Machine-learning estimates, not calculations

compound & symmetry & system & theory & binding energy for I(O)^{•••} + La(Zr)^{•} -> (I(O)-La(Zr))^{••••} (> 0 is attractive) [eV] \\
\hline
HfZrO4 & Pc & I on O's site next to La on Zr's site, an ordered alloy & ML-predicted HSE & 1.26 \\